Surrogate-model predictions

estimated hybrid DFT (HSE06) run on anatase (TiO2), rhenium atom occupying a titanium lattice site neighboring a missing titanium atom (remark: shallow levels aren't counted) finished: E(3−/2−) - E_VBM = 3.6 eV